Rough figures, taken from calculations and perturbed at random.

The table lists the approximate HSE06 + SOC valence band discontinuity ΔE_v (positive if higher in AlP) for AlP/Al0.25Ga0.75P on GaP0.875Sb0.125(001) as about -0.86 eV.
What does approximate HSE06 + SOC give for the valence band discontinuity ΔE_v (positive if higher in AlAs₀.₆₈₇₅Sb₀.₃₁₂₅) of the junction between AlSb₀.₃₁₂₅As₀.₆₈₇₅ and In₀.₁₂₅Ga₀.₈₇₅As₀.₈₇₅Sb₀.₁₂₅ (substrate: AlAs₀.₆₈₇₅Sb₀.₃₁₂₅(110))? about -0.32 eV.
Result for GaP/In0.125Ga0.875P on GaP(001), approximate HSE06 + SOC level, valence band discontinuity ΔE_v (positive if higher in GaP): about -0.2 eV.
The approximate dielectric-dependent hybrid + SOC valence band discontinuity ΔE_v (positive if higher in β-Al₀.₅Ga₁.₅O₃) for the junction between β-Ga₁.₅Al₀.₅O₃ and β-Ga₀.₅Al₁.₅O₃ (substrate: β-Al₀.₅Ga₁.₅O₃(2̄01)) (remark: this method failed a lab check: barrier for holes) is about 0.2 eV.
